Estimates for ideal, clean interfaces

Formula, Method, Interface separation energy [J m⁻²]
BaO(100) covered by Er₂O₂Se(0001), estimated r2SCAN+rVV10, 0.62